# Neural-network predictions for known or invented materials (not simulated directly)

Task: estimate the ML-HSE06 + SOC result for the interface of In<sub>0.4375</sub>Ga<sub>0.5625</sub>P with GaAs<sub>0.625</sub>P<sub>0.375</sub> on a (001) GaAs substrate (remark: this method failed a lab check).
Answer: conduction-band edge of GaAs<sub>0.625</sub>P<sub>0.375</sub> above that of In<sub>0.4375</sub>Ga<sub>0.5625</sub>P 0.01 eV

Task: estimate the ML-HSE06 + SOC result for the interface of Al<sub>0.6875</sub>Ga<sub>0.3125</sub>As<sub>0.125</sub>P<sub>0.875</sub> with Al<sub>0.375</sub>In<sub>0.625</sub>As on a (001) Al<sub>0.5</sub>Ga<sub>0.5</sub>P substrate (remark: this method failed a lab check).
Answer: conduction-band edge of Al<sub>0.375</sub>In<sub>0.625</sub>As above that of Al<sub>0.6875</sub>Ga<sub>0.3125</sub>As<sub>0.125</sub>P<sub>0.875</sub> -0.13 eV

Q: What does ML-HSE06 + SOC give for the interface of In<sub>0.375</sub>Ga<sub>0.625</sub>As with In<sub>0.6875</sub>Al<sub>0.25</sub>Ga<sub>0.0625</sub>As<sub>0.9375</sub>Sb<sub>0.0625</sub> on a (001) In<sub>0.25</sub>Al<sub>0.75</sub>As<sub>0.25</sub>Sb<sub>0.75</sub> substrate (remark: this method failed a lab check)?
A: The conduction-band edge of In<sub>0.6875</sub>Al<sub>0.25</sub>Ga<sub>0.0625</sub>As<sub>0.9375</sub>Sb<sub>0.0625</sub> above that of In<sub>0.375</sub>Ga<sub>0.625</sub>As is 0.24 eV.

Q: What does ML-HSE06 + SOC give for the interface of ZnS<sub>0.0625</sub>Te<sub>0.9375</sub> with GaSb on a (001) In<sub>0.625</sub>Al<sub>0.375</sub>As substrate (remark: this method failed a lab check)?
A: The conduction-band edge of GaSb above that of ZnS<sub>0.0625</sub>Te<sub>0.9375</sub> is -0.40 eV.

Q: What does ML-HSE06 + SOC give for the interface of Al<sub>0.125</sub>Ga<sub>0.875</sub>As with Al<sub>0.875</sub>Ga<sub>0.125</sub>As<sub>0.75</sub>Sb<sub>0.25</sub> on a (110) GaAs substrate (remark: this method failed a lab check)?
A: The conduction-band edge of Al<sub>0.875</sub>Ga<sub>0.125</sub>As<sub>0.75</sub>Sb<sub>0.25</sub> above that of Al<sub>0.125</sub>Ga<sub>0.875</sub>As is -0.08 eV.

Q: What does ML-HSE06 + SOC give for the interface of Ge with Al<sub>0.0625</sub>Ga<sub>0.9375</sub>As on a (001) GaAs substrate (remark: this method failed a lab check)?
A: The conduction-band edge of Al<sub>0.0625</sub>Ga<sub>0.9375</sub>As above that of Ge is 0.02 eV.

Task: estimate the ML-HSE06 + SOC result for the interface of InAs<sub>0.875</sub>Sb<sub>0.125</sub> with Al<sub>0.25</sub>Ga<sub>0.75</sub>Sb on a (001) GaSb substrate (remark: this method failed a lab check).
Answer: conduction-band edge of Al<sub>0.25</sub>Ga<sub>0.75</sub>Sb above that of InAs<sub>0.875</sub>Sb<sub>0.125</sub> 1.09 eV

Task: estimate the ML-HSE06 + SOC result for the interface of In<sub>0.625</sub>Al<sub>0.375</sub>As with In<sub>0.8125</sub>Al<sub>0.1875</sub>P on a (001) GaAs substrate (remark: this method failed a lab check).
Answer: conduction-band edge of In<sub>0.8125</sub>Al<sub>0.1875</sub>P above that of In<sub>0.625</sub>Al<sub>0.375</sub>As 0.17 eV

Task: estimate the ML-HSE06 + SOC result for the interface of AlAs<sub>0.4375</sub>P<sub>0.5625</sub> with AlAs<sub>0.5625</sub>P<sub>0.4375</sub> on a (001) AlAs substrate (remark: this method failed a lab check).
Answer: conduction-band edge of AlAs<sub>0.5625</sub>P<sub>0.4375</sub> above that of AlAs<sub>0.4375</sub>P<sub>0.5625</sub> 0.05 eV

Task: estimate the ML-HSE06 + SOC result for the interface of In<sub>0.875</sub>Ga<sub>0.125</sub>As with In<sub>0.9375</sub>Ga<sub>0.0625</sub>P on a (001) In<sub>0.875</sub>Al<sub>0.125</sub>As substrate (remark: this method failed a lab check).
Answer: conduction-band edge of In<sub>0.9375</sub>Ga<sub>0.0625</sub>P above that of In<sub>0.875</sub>Ga<sub>0.125</sub>As 0.46 eV

Task: estimate the ML-HSE06 + SOC result for the interface of InAs<sub>0.9375</sub>Sb<sub>0.0625</sub> with In<sub>0.625</sub>Al<sub>0.375</sub>As<sub>0.75</sub>Sb<sub>0.25</sub> on a (001) InP substrate (remark: this method failed a lab check).
Answer: conduction-band edge of In<sub>0.625</sub>Al<sub>0.375</sub>As<sub>0.75</sub>Sb<sub>0.25</sub> above that of InAs<sub>0.9375</sub>Sb<sub>0.0625</sub> 0.59 eV

Q: What does ML-HSE06 + SOC give for the interface of GaSb with CdS<sub>0.25</sub>Se<sub>0.6875</sub>Te<sub>0.0625</sub> on a (001) GaSb substrate (remark: this method failed a lab check)?
A: The conduction-band edge of CdS<sub>0.25</sub>Se<sub>0.6875</sub>Te<sub>0.0625</sub> above that of GaSb is -0.60 eV.

Q: What does ML-HSE06 + SOC give for the interface of Al<sub>0.4375</sub>Ga<sub>0.5625</sub>As<sub>0.3125</sub>P<sub>0.6875</sub> with Al<sub>0.6875</sub>Ga<sub>0.3125</sub>As<sub>0.4375</sub>P<sub>0.5625</sub> on a (001) GaAs substrate (remark: this method failed a lab check)?
A: The conduction-band edge of Al<sub>0.6875</sub>Ga<sub>0.3125</sub>As<sub>0.4375</sub>P<sub>0.5625</sub> above that of Al<sub>0.4375</sub>Ga<sub>0.5625</sub>As<sub>0.3125</sub>P<sub>0.6875</sub> is -0.06 eV.

Task: estimate the ML-HSE06 + SOC result for the interface of Si<sub>0.03125</sub>Ge<sub>0.96875</sub> with In<sub>0.625</sub>Al<sub>0.25</sub>Ga<sub>0.125</sub>As<sub>0.5625</sub>Sb<sub>0.4375</sub> on a (001) Si<sub>0.5</sub>Ge<sub>0.5</sub> substrate (remark: this method failed a lab check).
Answer: conduction-band edge of In<sub>0.625</sub>Al<sub>0.25</sub>Ga<sub>0.125</sub>As<sub>0.5625</sub>Sb<sub>0.4375</sub> above that of Si<sub>0.03125</sub>Ge<sub>0.96875</sub> -0.19 eV

Task: estimate the ML-HSE06 + SOC result for the interface of In<sub>0.3125</sub>Al<sub>0.3125</sub>Ga<sub>0.375</sub>As with InP on a (001) InP substrate (remark: this method failed a lab check).
Answer: conduction-band edge of InP above that of In<sub>0.3125</sub>Al<sub>0.3125</sub>Ga<sub>0.375</sub>As -0.06 eV

Q: What does ML-HSE06 + SOC give for the interface of Al<sub>0.375</sub>Ga<sub>0.625</sub>As with Al<sub>0.6875</sub>Ga<sub>0.3125</sub>As on a (110) GaAs substrate (remark: this method failed a lab check)?
A: The conduction-band edge of Al<sub>0.6875</sub>Ga<sub>0.3125</sub>As above that of Al<sub>0.375</sub>Ga<sub>0.625</sub>As is -0.05 eV.